Machine-learning estimates, not calculations

I4/mmm Pt2Si(101) on Cmcm ZrTe5(010) / ML-r²SCAN+rVV10 / ideal work of separation 0.89 J/m²
hcp thallium (10-11) grown on cubic zirconia (110) / ML-r²SCAN+rVV10 (remark: this method failed a lab check: work of separation) / ideal work of separation 0.59 J/m²
cubic trivanadium silicide (110) grown on orthorhombic Nb5B6 (010) / ML-r²SCAN+rVV10 / ideal work of separation 5.02 J/m²
tetragonal dihafnium silicide (101) grown on bcc tungsten (100) / ML-r²SCAN+rVV10 / ideal work of separation 5.31 J/m²
rock-salt protactinium nitride (100) grown on rhombohedral alumina (11-23) / ML-r²SCAN+rVV10 (remark: this method failed a lab check: work of separation) / ideal work of separation 1.76 J/m²
Fm-3m LiBr(110) on P4/nmm SnO(001) / ML-r²SCAN+rVV10 / ideal work of separation 0.28 J/m²
body-centered tetragonal indium (110) grown on rhombohedral ferric oxide (01-12) / ML-r²SCAN+rVV10 (remark: this method failed a lab check: work of separation) / ideal work of separation 0.93 J/m²
P63/mmc Ti2AlC(0001) on P63/mmc NiSb(0001) / ML-r²SCAN+rVV10 / ideal work of separation 4.15 J/m²